| crystal | symmetry | functional | remark | result |
|---|---|---|---|---|
| amorphous SiO₂/HfO₂ interface with 3.6×10¹⁴ aluminum atoms per cm² added as an oxide layer | - | ML-r²SCAN | a learned potential made the glass; this method failed a lab check; the HfO2 is largely crystalline | threshold-voltage change (ΔVTH) 0.200 V |
| hexagonal MoS₂(0001)/GaP(110) interface | - | ML-r2SCAN+rVV10 with HSE06 band edges | - | valence band offset Ev(MoS₂) − Ev(GaP) 0.14 eV |
| Br4 Ga1 I8 Na2 Tb3 | C2/m | ML-HSE | 4f levels left out | estimated Eg 3.31 eV |
| Au1 Ni3 Zn4 | I4/mmm | ML-r²SCAN | - | ħω_p (r²SCAN) 6.43 eV |